# Output of a DFT surrogate for possibly hypothetical materials (not calculations)

rhombohedral ZrFe₃Bi₃CaO₁₂ [R3]
functional: ML-r2SCAN+U
volume dependence of the magnetic moment, ∂ln m/∂ln V: 0.1

triclinic HfGeO₄ (hafnium germanate) [P1]
functional: ML-r2SCAN meta-GGA
largest longitudinal piezoelectric voltage constant: 22 mV m/N

cubic Co₄TiP [F4̄3m]
functional: ML-r2SCAN meta-GGA
spin polarization P at the Fermi energy: -62 %

NiZr2Mo14Te31 [P1]
functional: ML-r2SCAN meta-GGA
absolute spin polarisation at the Fermi level: 6 %

rhombohedral Ir₁₁Al₅Mn₄U₆ [R32]
functional: ML-r2SCAN meta-GGA
v_F,rms: 1.4 ×10⁵ m/s

monoclinic BiHgSc₂SbSe₇ [P2₁]
functional: ML-DD-r2SCANH with spin-orbit coupling
minimum direct energy gap less the fundamental gap with the dielectric-dependent hybrid DD-r²SCANH: 0.20 eV

rhombohedral MgLi₆F₈ [R3̄]
functional: ML-r2SCAN meta-GGA
phonon contribution to the Helmholtz free energy (T = 100 K): 61 meV atom⁻¹

monoclinic Ni₁₁Co₃Ti₂SbO₁₈ [Pm]
functional: ML-r2SCAN meta-GGA
absolute spin polarisation at the Fermi level: 5 %

tetragonal Cu₂MgSb [P4/mcc]
functional: ML-vdW-DF3-opt2
net magnetic moment μ: 0.00 Bohr magnetons per atom

TlZnGaTe3 [Cm]
functional: ML-r2SCAN+rVV10 and r2SCAN
intensity of the strongest IR band: 195 km/mol

monoclinic Ga₂K₃Cl₉ [Pc]
functional: ML-r2SCAN+U+rVV10
m_e* (DOS): 0.5 mₑ

orthorhombic Co₁₀Fe₂Mn₃Hf₁₅ [Imm2]
functional: ML-r2SCAN meta-GGA
cell volume per atom: 16 Å3/atom